AgCl(100) (Fm3̄m)/Cs₂SnCl₆(100) (Fm3̄m) heterojunction
functional: ML-r2SCAN+rVV10 with HSE06 band edges
valence offset (film less substrate): 1.51 eV

P21/c Ba3As14(001) on P21/c TaON(100)
functional: ML-r2SCAN+rVV10 with HSE06 band edges
valence offset (film less substrate): 1.66 eV